Calculated results with some random noise added

| Formula | Space group | System | Functional | Result |
|---|---|---|---|---|
| monoclinic HfO2 | P21/c | Sc on the Hf sublattice and the Sn_Hf substitutional defect side by side | approximate HSE06 | location of ε(+2/0) above the valence band edge -0.36 eV |
| α-Al2O3 | R-3c | La_Al substitutional defect and the Ti-on-Al substitution side by side | approximate HSE06 | ε(+3/+2) referenced to the valence band edge 0.06 eV |
| β-Si3N4 | - | interstitial H beside substitutional C on the N sublattice | approximate HSE06 | ε(0/-2) above the valence band maximum 4.65 eV |
| wurtzite AlN | P63mc | Hf in place of one Al atom paired with Li in place of one Al atom | approximate HSE06 | location of ε(0/-1) above the valence band edge 1.23 eV |